a-SiO2/a-HfO2 heterostructure with a ternary oxide interlayer of 75 cation% Pm and 25 cation% B; ML-DFT-r2SCAN (remark: a learned potential made the glass; this method failed a lab check; the HfO2 is largely crystalline); shift in threshold voltage: -0.450 V
PdSn on an AlGaAs2(110) substrate; ML-DFT-r2SCAN; energy per unit interface area: 0.86 J/m^2
amorphous SiO2/HfO2 with an oxide layer of 50% Li and 50% La; ML-DFT-r2SCAN (remark: a learned potential made the glass; this method failed a lab check; the HfO2 is largely crystalline); shift in threshold voltage: -0.775 V
glassy Si-Sr-La-O (cation ratio Si:Sr:La = 72:15:13); ML-DFT-r2SCAN (remark: a learned potential made the glass); energy of formation per atom: -3.10 eV/atom
melt-quenched amorphous nickel-hafnium-molybdenum (85 at.% Ni, 11 at.% Hf and 4 at.% Mo); ML-DFT-r2SCAN (remark: a learned potential made the glass); density: 10.34 g cm⁻³
amorphous Zr39Si34B27 oxide; ML-r²SCAN with HSE06's shift (remark: a learned potential made the glass; this method failed a lab check); estimated Tauc optical gap: 5.59 eV
orthorhombic ordered Cs0.75Rb0.25Cr3Se3 (Pnma, orthorhombic); ML-r²SCAN+rVV10; estimated bandgap: 0.32 eV
monoclinic AsSe5Zr4 (C2/m, monoclinic), (100) face; ML-DFT-r2SCAN; workfunction: 4.38 eV
rocksaline MgMoN2(10-12) grown on cubic InP(110); ML-r²SCAN+rVV10 (remark: this method failed a lab check); separation work: 1.37 J/m^2
monoclinic Ag2S3SeSnZn (Cm, monoclinic); ML-DFT-r2SCAN; isotopically pure average lattice thermal conductivity at 300 K (r2SCAN, BTE): 0.93 W m⁻¹ K⁻¹
glassy titanium-germanium-antimony-sulfur (5 at.% Ti, 22 at.% Ge, 30 at.% Sb and 43 at.% S); ML-DFT-r2SCAN (remark: a learned potential made the glass); ε(0): 20.8
Cu3Au(111)/Ta2O5(110) stack; ML-r²SCAN+rVV10 (remark: this method failed a lab check); ideal work of separation (W_sep): 0.95 J/m^2
TmAuP (P63mc); ML-DFT-HSE06 (remark: 4f levels left out); estimated bandgap: 0.00 eV
interface of KTaO3 with CaSnxGe1−xO3 (x = 0.5) (substrate: Ba0.5Pb0.5Zr0.5Ge0.5O3(001)); an ML model of a dielectric-dependent hybrid + spin-orbit coupling (remark: this method failed a lab check); CBO (CaSn0.5Ge0.5O3 − KTaO3): -0.05 eV
amorphous W47H30N23 at 2.368 g/cm³; ML-DFT-r2SCAN (remark: a learned potential made the glass); ε(0): 15.3
Zn0.4375Cd0.5625Se/Al0.0625Ga0.9375As0.5Sb0.5 on In0.125Al0.875Sb(001); ML-HSE06 + spin-orbit coupling (remark: this method failed a lab check); CBO (Al0.0625Ga0.9375As0.5Sb0.5 − Zn0.4375Cd0.5625Se): 0.04 eV
glassy La19.3Si12.1P6.4O48.6N13.7; ML-r²SCAN with HSE06's shift (remark: a learned potential made the glass; this method failed a lab check); estimated Tauc optical gap: 4.63 eV
monoclinic Ba2Gd3Ni2 (C2/m, monoclinic), (010) face; ML-DFT-r2SCAN; workfunction: 2.49 eV
amorphous SiO2/HfO2 with an oxide layer of 50% Ca and 50% V, at 3.6×10¹⁴ cations/cm²; ML-DFT-r2SCAN (remark: a learned potential made the glass; this method failed a lab check; the HfO2 is largely crystalline); shift in threshold voltage: -0.462 V
orthorhombic In9Mg11V4 (Cmmm, orthorhombic); ML-DFT-r2SCAN; estimated bandgap: 0.00 eV
amorphous Co77P8Cu7B8; ML-DFT-r2SCAN (remark: a learned potential made the glass); density: 8.36 g cm⁻³
monoclinic CrO4Os (P21/c, monoclinic), (001) face, from the bulk band edges; ML-DFT-r2SCAN; ionization energy: 5.22 eV
glassy La-Hf-Al-Ba-O (cation ratio La:Hf:Al:Ba = 43:32:19:6); ML-DFT-r2SCAN (remark: a learned potential made the glass); ε(0): 19.4
In in Al at 800 K; ML-DFT-r2SCAN; segregation free energy at grain boundaries (ΔF_seg): -0.50 eV